compound	space group	system	theory	remark	result
Ti2Pd3 on top of AlGaSb2(110)	-	-	ML-r²SCAN with HSE06 band edges	this method failed a lab check	Ec − EF at the interface 0.42 eV
Hf2ScC3	P-3m1	(10-11) slab	ML-r²SCAN+rVV10	-	electron work function 3.63 eV
Ni2In on top of AlP(001)	-	-	ML-r2SCAN	-	interface energy per unit area 0.34 J/m2
ZnTeS	Cmme	-	ML-r²SCAN and r²SCAN+rVV10	-	static dielectric constant ε0 14.0
amorphous As41Sb7S44Se8	-	-	ML-r²SCAN+D3	a learned potential made the glass	formation energy E_f -0.06 eV/atom
Na6Ta2Ti5Mn6Si11	Cmcm	(110) surface	ML-r2SCAN	-	adsorption energy E_ads of S at the r2SCAN level -2.79 eV
Nb11In12Ni34	P4/mmm	-	ML-r2SCAN	-	elastic shear modulus 69 GPa
glassy As34Sb30Te36 (at.%)	-	-	ML-r²SCAN with HSE06's shift	a learned potential made the glass; this method failed a lab check	predicted Tauc gap 0.51 eV